Machine-learning estimates, not calculations

Ca4As2O(001) [I4/mmm] covered by TiGa3(101) [I4/mmm] by surrogate r2SCAN+rVV10 (remark: this method failed a lab check: work of separation) => ideal work of separation (W_sep) 1.2 J m-2
LiPb(10-11) [R-3m] covered by LuRh2(110) [Fd-3m] by surrogate r2SCAN+rVV10 => ideal work of separation (W_sep) 2.6 J m-2
ZrRh3(111) [Pm-3m] covered by CoAl(110) [Pm-3m] by surrogate r2SCAN+rVV10 => ideal work of separation (W_sep) 4.4 J m-2
YGa2(11-20) [P6/mmm] covered by NdZn(100) [Pm-3m] by surrogate r2SCAN+rVV10 => ideal work of separation (W_sep) 2.3 J m-2
Bi2O2Te(103) [I4/mmm] covered by YSi(010) [Cmcm] by surrogate r2SCAN+rVV10 (remark: this method failed a lab check: work of separation) => ideal work of separation (W_sep) 1.7 J m-2
Ga2AsP(100) [P-4m2] [zincblende (110)] covered by YSi2(11-20) [P6/mmm] by surrogate r2SCAN+rVV10 (remark: this method failed a lab check: work of separation) => ideal work of separation (W_sep) 0.8 J m-2
GaAs(110) [F-43m] covered by Pt3Si(11-1) [C2/m] by surrogate r2SCAN+rVV10 (remark: this method failed a lab check: work of separation) => ideal work of separation (W_sep) 1.9 J m-2
Pa-3 PdSb2(111) on Pm-3m LaZn(111) by surrogate r2SCAN+rVV10 => ideal work of separation (W_sep) 3 J m-2
I4/mmm In(101) on Im-3m K(110) by surrogate r2SCAN+rVV10 => ideal work of separation (W_sep) 0.8 J m-2
ZrO2(001) [P4_2/nmc] covered by V(110) [Im-3m] by surrogate r2SCAN+rVV10 (remark: this method failed a lab check: work of separation) => ideal work of separation (W_sep) 3 J m-2
Fm-3m Ca(100) on Im-3m Cs(100) by surrogate r2SCAN+rVV10 => ideal work of separation (W_sep) 0.3 J m-2
In2Si2O7(110) [C2/m] covered by ScPt(110) [Pm-3m] by surrogate r2SCAN+rVV10 (remark: this method failed a lab check: work of separation) => ideal work of separation (W_sep) 2.4 J m-2
P6/mmm BaAg5(10-10) on P42/mnm MgF2(100) by surrogate r2SCAN+rVV10 (remark: this method failed a lab check: work of separation) => ideal work of separation (W_sep) 0.6 J m-2
NiGe(001) [Pnma] covered by Zr3AlN(021) [Cmcm] by surrogate r2SCAN+rVV10 => ideal work of separation (W_sep) 3.6 J m-2
NaI(110) [Fm-3m] covered by SiC(100) [F-43m] by surrogate r2SCAN+rVV10 => ideal work of separation (W_sep) 0.7 J m-2
I4/mcm Co2B(101) on P4/mbm Ta3B2(110) by surrogate r2SCAN+rVV10 => ideal work of separation (W_sep) 4.9 J m-2
Pt(111)/MgB2(10−11) interface by surrogate r2SCAN+rVV10 (remark: this method has passed no lab check, and failed one on pairs that react) => separation work 3.9 J m-2
LuPd(110) [Pm-3m] covered by YNi2(100) [Fd-3m] by surrogate r2SCAN+rVV10 => ideal work of separation (W_sep) 2.9 J m-2
Bi2OS2(001) [P4/nmm] covered by Pd20Te7(01-12) [R-3] by surrogate r2SCAN+rVV10 (remark: this method failed a lab check: work of separation) => ideal work of separation (W_sep) 0.9 J m-2
NiSi(011) [Pnma] covered by MgAg(100) [Pm-3m] by surrogate r2SCAN+rVV10 => ideal work of separation (W_sep) 2.4 J m-2
ScPtSb(110) [F-43m] covered by MnSe(100) [Fm-3m] by surrogate r2SCAN+rVV10 => ideal work of separation (W_sep) 1.1 J m-2
Ca(001) on Sr-ended SrHfO3(101) (orthorhombic perovskite structure) by surrogate r2SCAN+rVV10 (remark: this method failed a lab check: a work of adhesion's change between two substrates) => separation work 0.7 J m-2
TiRe(110) [Pm-3m] covered by Hf3Ge(100) [P4_2/n] by surrogate r2SCAN+rVV10 => ideal work of separation (W_sep) 4.1 J m-2
I4/mcm Fe2B(001) on Pnma IrGe(001) by surrogate r2SCAN+rVV10 => ideal work of separation (W_sep) 3.4 J m-2